Surrogate-model predictions

SiC [P63mc], O migration by the vacancy mechanism, 4H, on Si's site, paired with a vacancy of Si, charge +1
functional: estimated DFT-HSE06
migration barrier: 7.55 eV